Estimates for ideal, clean interfaces

{"compound": "MnPt(101)/LuPO4(110)", "method": "estimated r2SCAN+rVV10", "remark": "this method failed a lab check: work of separation", "ideal work of separation [J/m2]": 0.93}
{"compound": "Cmcm TiSi2(010) on Fd-3m ScNi2(111)", "method": "estimated r2SCAN+rVV10", "ideal work of separation [J/m2]": 4.24}
{"compound": "MgPd(100)/CaPtO3(011)", "method": "estimated r2SCAN+rVV10", "remark": "this method failed a lab check: work of separation", "ideal work of separation [J/m2]": 3.77}
{"compound": "TiTc(100)/Tm2O2S(01-11)", "method": "estimated r2SCAN+rVV10", "remark": "this method failed a lab check: work of separation", "ideal work of separation [J/m2]": 2.23}
{"compound": "SmRh(100)/Pd4S(001)", "method": "estimated r2SCAN+rVV10", "ideal work of separation [J/m2]": 4.04}
{"compound": "Hg3S2Cl2(100)/RbLaSe2(10-14)", "method": "estimated r2SCAN+rVV10", "ideal work of separation [J/m2]": 0.86}
{"compound": "Al3Sc(111)/SrHfO3(001) (orthorhombic perovskite type)", "method": "estimated r2SCAN+rVV10", "remark": "this method failed a lab check: a work of adhesion's change between two substrates", "ideal work of separation [J/m2]": 1.3}
{"compound": "YAg(110)/RbDyO2(0001)", "method": "estimated r2SCAN+rVV10", "remark": "this method failed a lab check: work of separation", "ideal work of separation [J/m2]": 0.28}